These calculated values have been blurred a little, so none is exact

Formula & Symmetry & System & Theory & Result \\
\hline
beta-Ga2O3 & - & single Ge atom replacing Ga and Zn occupying one Ga site side by side & approximate HSE06 & binding energy (positive if they attract) (Ge_Ga(+1) + Zn_Ga(+1) → Ge_Ga–Zn_Ga(+2)) -0.38 eV \\
monoclinic ZrO2 & P21/c & nearest-neighbour configuration of a single N atom replacing O and substitutional Hf on the Zr site & approximate HSE06 & binding energy (positive if they attract) (Hf_Zr(0) + N_O(+2) → Hf_Zr–N_O(+2)) -0.08 eV \\